# Values estimated by a neural network for known or invented materials (not calculations)

When orthorhombic Rh₁₈Pt₂₇Ti₅Zr₁₀ (Pmm2) is calculated with ML-r2SCAN, the ρ0λ along the best axis is 13 ×10⁻¹⁶ Ω m².
We ran ML-r²SCAN+rVV10 on tetragonal LiNiTl₂Se₄ (I-4) and found that its 550 nm reflectance is 28 %.